* magnesium cobalt oxide (Mg7Co3O10) (Cmmm, no. 65): ML-HSE06 hybrid DFT estimated E_g 4.23 eV
* cadmium silver ruthenium oxide (CdAgRu2O8) (C2/m, no. 12): ML-HSE06 hybrid DFT estimated E_g 0.04 eV
* C10H17NO6 (P21, no. 4): ML-HSE06 hybrid DFT estimated E_g 6.22 eV
* RbCrGeS4 (P21, no. 4): ML-HSE06 hybrid DFT estimated E_g 2.86 eV
* radium uranium titanium oxide (Ra3UTi3O12) (P-1, no. 2): ML-DD-r²SCANH with spin-orbit coupling estimated E_g 4.80 eV
* SiH3KN2O (Pbca, no. 61): ML-HSE06 hybrid DFT estimated E_g 5.42 eV
* potassium zinc telluride (K2Zn3Te4) (C2/c, no. 15): ML-HSE06 hybrid DFT estimated E_g 2.45 eV
* ordered Hg0.4Cd0.6Se (I-4m2, no. 119): ML-G0W0 with spin-orbit coupling estimated E_g 0.62 eV
* Mn2CdH9C12S6I6 (I-4, no. 82): ML-HSE06 hybrid DFT estimated E_g 3.18 eV
* Sr3O3F (P-1, no. 2): ML-HSE06 hybrid DFT estimated E_g 4.46 eV
* Rb4Zn2HgPbI12 (P1): ML-DD-r²SCANH with spin-orbit coupling estimated E_g 3.36 eV
* beryllium zinc selenide (BeZnSe2) (P-4m2, no. 115): an ML model of an optimally tuned hybrid with spin-orbit coupling estimated E_g 3.82 eV
* RbKTlCl3 (P21/m): ML-GW (G0W0 from r²SCAN) estimated E_g 5.97 eV
* calcium yttrium beryllium oxide (CaY2BeO5) (Pna21, no. 33): ML-HSE06 hybrid DFT estimated E_g 5.87 eV
* bismuth iridium telluride (BiIr2Te2) (P63/mmc, no. 194): ML-HSE06 hybrid DFT estimated E_g 0.00 eV
* ordered Sn0.75Si0.25Se (P-31m, no. 162): ML-HSE06 hybrid DFT estimated E_g 0.03 eV